Formula & Method & Remark & Energy of formation from the elements [eV/atom] \\
\hline
amorphous Hf77Pb13La10 oxide & ML-r2SCAN+rVV10 & a learned potential made the glass & -3.51 \\
amorphous SiN (atomic ratio Si:N = 79:21, mass density 2.615 g cm⁻³) & ML-r2SCAN+rVV10 & a learned potential made the glass & -0.15 \\
amorphous Al–H (92 at.% Al and 8 at.% H, mass density 2.505 g cm⁻³) & ML-r2SCAN+rVV10 & a learned potential made the glass & 0.15 \\
amorphous As–Te–Se (6 at.% As, 42 at.% Te and 52 at.% Se) & ML-r2SCAN+rVV10 & a learned potential made the glass & 0.08 \\
amorphous As–Te–Se (18 at.% As, 53 at.% Te and 29 at.% Se) & ML-r2SCAN+rVV10 & a learned potential made the glass & 0.08 \\
amorphous W–Cu–Hf (61 at.% W, 32 at.% Cu and 7 at.% Hf) & ML-r²SCAN & a learned potential made the glass & 0.37 \\
amorphous Nb70Hf20Mo10 & ML-r²SCAN & a learned potential made the glass & 0.16 \\
amorphous SiInAlOx (Si:In:Al = 36:36:28) & ML-r2SCAN+rVV10 & a learned potential made the glass & -2.60 \\
amorphous WPbNbOx (W:Pb:Nb = 39:38:23) & ML-r2SCAN+rVV10 & a learned potential made the glass & -2.26 \\
amorphous Zr–Co–Y (64 at.% Zr, 29 at.% Co and 7 at.% Y) & ML-r²SCAN & a learned potential made the glass & -0.02 \\
amorphous Ca54Mg46 oxide & ML-r2SCAN+rVV10 & a learned potential made the glass & -2.90 \\
amorphous Zr-P-O-N (cation ratio Zr:P = 78:22, N/(N+O) = 0.32) & ML-r2SCAN+rVV10 & a learned potential made the glass & -2.77 \\